Estimates, from a fitted model

ML-estimated atomic volume Ω [Å^3]:
Ge8In2K4O21 is 14.55
BrO2 is 16.92
CdS3C7I2F4 is 19.82
B4K2S7 is 21.8
Br4H21N3O6Rh21Zn2 is 10.68
MoNd2O6 is 14.02
PbH6C2SNO5 is 10.32
Ge2.55C0.45N4 is 12.98